crystal  space group  theory  estimated band-gap energy [eV]
BaMn$_2$CrO$_5$  Immm, no. 71  ML-hybrid DFT (HSE06)  2.29
PdInVS$_6$  P4$_2$nm, no. 102  ML-hybrid DFT (HSE06)  0.55
Cs$_3$Eu$_3$Ga$_2$PdO$_9$  P2$_1$, no. 4  ML-hybrid DFT (HSE06)  1.52
LaCuI$_4$  I$\bar{4}$m2, no. 119  ML-hybrid DFT (HSE06)  2.70
SrHfSn$_3$O$_9$  P2/c, no. 13  ML-GW (G0W0@r2SCAN)  4.94
Rb$_3$Y$_2$PaTe$_2$S$_{10}$  P6$_3$, no. 173  ML-hybrid DFT (HSE06)  2.04
Ba$_5$Nb$_2$O$_{10}$  Pc, no. 7  ML-hybrid DFT (HSE06)  4.26
LiSn$_3$SiSe$_4$Br$_3$  P$\bar{3}$, no. 147  ML-hybrid DFT (HSE06)  2.35
H27C22N17O14  P21  ML-hybrid DFT (HSE06)  3.40
BaAl$_2$Se$_4$  C2/m, no. 12  ML-hybrid DFT (HSE06)  3.23
Na$_2$SiO$_3$  Cmc2$_1$, no. 36  ML-hybrid DFT (HSE06)  5.78
C$_6$H$_{12}$O$_2$N$_2$  P$\bar{1}$, no. 2  ML-hybrid DFT (HSE06)  6.16
Ra$_2$ZnF$_6$  I4/mmm, no. 139  ML-hybrid DFT (HSE06)  7.09
KAl$_2$GeAs  P6$_3$mc, no. 186  ML-hybrid DFT (HSE06)  0.79
AgLuGaAsS2  Imm2  ML-hybrid DFT (HSE06)  1.01
KLiF$_2$  P4/nmm, no. 129  ML-hybrid DFT (HSE06)  9.09